Surrogate-model predictions

{"formula": "4H-SiC", "case": "extra, interstitial H atom beside a Co interstitial", "xc": "surrogate HSE06", "complex binding energy for total charge -1 [eV]": 0.68}
{"formula": "monoclinic HfO2", "case": "indium on the hafnium site next to lanthanum on the hafnium site", "xc": "estimated HSE06", "pair binding energy for a Fermi level at mid-gap [eV]": -0.06}